Machine-learning estimates, not calculations

{"compound": "4H-SiC", "system": "vanadium replacing Si adjacent to Ge replacing C", "method": "estimated HSE", "binding energy (positive if they attract) (Fermi level at the conduction band's bottom) [eV]": 0.34}
{"compound": "monoclinic HfO2", "system": "P on O's site next to Si on Hf's site", "method": "estimated HSE06", "association energy for P_O(-1) + Si_Hf(-2) → P_O–Si_Hf(-3) [eV]": 0.36}